Approximate values from a learned model for materials that may not exist

| compound | symmetry | system | method | result |
|---|---|---|---|---|
| Hf<sub>10</sub>Zr<sub>2</sub>NbC<sub>4</sub>N<sub>3</sub> | I4/m | (110) facet | an ML model of the study of adsorption in HSE06 (starting from r2SCAN's structures) | DFT-HSE06 adsorption energy of atomic hydrogen -1.29 eV |
| Y<sub>2</sub>Ti<sub>3</sub>WN<sub>5</sub> | P-42<sub>1</sub>m | (110) facet | ML-r²SCAN | E<sub>ads</sub>(F) from r2SCAN -2.73 eV |
| Mg<sub>3</sub>AgZn<sub>2</sub> | Cmmm | (311) facet | ML-RPBE | hydrogen adsorption energy calculated with the RPBE functional 0.07 eV |
| Pa<sub>9</sub>BeAl<sub>5</sub>Co | Fm-3m | (111) facet | ML-RPBE | nitrogen adsorption energy calculated with the RPBE functional -2.49 eV |
| FeGaGe | Fddd | (110) facet | ML-RPBE | hydrogen adsorption energy calculated with the RPBE functional -0.16 eV |
| Pd<sub>7</sub>InTe<sub>2</sub> | I4/mmm | (001) facet | an ML model of the study of adsorption in HSE06 (starting from r2SCAN's structures) | DFT-HSE06 adsorption energy of atomic fluorine 0.87 eV |
| Ag5Bi4Te5 | R3m | (0001) surface | ML-r²SCAN | E<sub>ads</sub>(F) from r2SCAN -0.15 eV |
| W<sub>4</sub>TcCo<sub>6</sub>Si | R-3m | (0001) facet | ML-r²SCAN | adsorption energy of OOH calculated with the r²SCAN functional 2.51 eV |
| NiRhS4 | P21/c | (102) surface | an ML model of the study of adsorption in HSE06+D4 (starting from r2SCAN's structures) | hydrogen adsorption energy E<sub>ads</sub> at the HSE06-D4 level -0.53 eV |
| WPt | P4/mmm | (113) facet | ML-RPBE | hydrogen adsorption energy calculated with the RPBE functional -0.56 eV |
| Mn<sub>3</sub>Cr<sub>2</sub>FeSiB<sub>2</sub> | P-4 | (110) facet | an ML model of the study of adsorption in HSE06+D4 (starting from r2SCAN's structures) | adsorption energy E<sub>ads</sub> of OH calculated using HSE06 with the D4 dispersion correction -1.27 eV |
| TlSc<sub>5</sub>S<sub>8</sub> | C2/m | (101) facet | an ML model of the study of adsorption in HSE06+D4 (starting from r2SCAN+rVV10's structures) | adsorption energy E<sub>ads</sub> of CO calculated using HSE06 with the D4 dispersion correction -0.65 eV |
| Nb<sub>23</sub>AlGe<sub>10</sub>B | P4/mbm | (111) facet | ML-RPBE | CH<sub>3</sub> adsorption energy using the revised PBE functional of Hammer, Hansen and Nørskov -0.07 eV |
| Y<sub>2</sub>NiCu<sub>2</sub> | P6<sub>3</sub>/mmc | (11-23) facet | ML-RPBE | nitrogen adsorption energy calculated with the RPBE functional -1.33 eV |
| Ti2Ta2Al3 | P6/mmm | (0001) surface | ML-BEEF-vdW, on RPBE's structures | H adsorption energy (BEEF-vdW) -0.84 eV |
| HfFe<sub>2</sub> | Fd-3m | (100) facet | ML-RPBE | hydrogen adsorption energy calculated with the RPBE functional -0.71 eV |